Machine-learning estimates, not calculations

Crystal	Symmetry	Case	Theory	Migration barrier [eV]
Si3N4	P63/m	0 state of the interstitial Ta atom, β-phase	estimated r2SCAN	1.12